A fitted model's guesses for known or invented materials (not simulated directly)

crystal & method & remark & result \\
\hline
glassy Sb40As17Te43 & ML-r2SCAN with HSE06's shift & a learned potential made the glass; this method failed a lab check & estimated optical gap E_opt from Tauc extrapolation 0.52 eV \\
glassy 92Al2O3–8Li2O (mol%) & ML-r2SCAN+rVV10 & a learned potential made the glass & per-atom formation energy -3.18 eV atom⁻¹ \\